According to ML-DFT-r2SCAN, Cr₃Ru₁₃Ge₁₆ (space group R3, no. 146) has a compression modulus of 178 GPa.
According to ML-DFT-r2SCAN, TmZn (space group Cmcm) has a compression modulus of 68 GPa.